Estimates, from a fitted model

Each compound, then its ML-estimated formation enthalpy [eV/atom]
Cs2Ni | 0.10
MgPd2Se5 | -0.51
YbBe3 | -0.09
La6O | -0.88
HgGeO3 | -1.33
CdHI | -0.29
Na2NiF6 | -2.27
CeGaO3 | -3.10
KEu2H5 | -0.59
Li2Ta2MnO8 | -2.70
NaAlGeH2O5 [Imma] | -2.14
CuO14Sb4Se | -1.32
Co5Sb2 | -0.06
RbDy3Br10 | -2.15
Os2PbO6 | -1.13
CoAg2O2 [Immm] | -0.67